A fitted model's guesses (not calculations):

At the ML-r2SCAN meta-GGA level, CaLaAl3O7 in Cmm2 (at 300 K) shows a frequency below which heat is carried (90%) of 442 cm-1. According to ML-r2SCAN meta-GGA, Ba4B6O12Se in I-43m (T = 300 K) has a frequency below which heat is carried (90%) of 384 cm-1. According to ML-r2SCAN+U+rVV10, GaO2H in Cmc21 (T = 300 K) has a frequency below which heat is carried (90%) of 216 cm-1. At the ML-r2SCAN+rVV10 level, TlHfS2Cl in P21/m (at 300 K) shows a frequency below which heat is carried (90%) of 215 cm-1. According to ML-r2SCAN+rVV10, BaKSb in P4/nmm (T = 300 K) has a frequency below which heat is carried (90%) of 90 cm-1. According to ML-r2SCAN meta-GGA, BiScO2Se in P21/m (T = 300 K) has a frequency below which heat is carried (90%) of 294 cm-1. According to ML-r2SCAN meta-GGA, MgSbO2Cl in R-3 (T = 300 K) has a frequency below which heat is carried (90%) of 185 cm-1. At the ML-r2SCAN+U level, GaCrF6 in R-3 (T = 300 K) shows a frequency below which heat is carried (90%) of 194 cm-1. At the ML-r2SCAN+rVV10 level, SnMg2Te3 in Imm2 (T = 300 K) shows a frequency below which heat is carried (90%) of 73.5 cm-1. According to ML-r2SCAN meta-GGA, CsAgLa2S5 in Cmc21 (T = 300 K) has a frequency below which heat is carried (90%) of 100 cm-1. According to ML-r2SCAN meta-GGA, PdFrH6 in P-1 (T = 300 K) has a frequency below which heat is carried (90%) of 96 cm-1. According to ML-r2SCAN meta-GGA, BiAcO2Se in P21/m (T = 300 K) has a frequency below which heat is carried (90%) of 230 cm-1.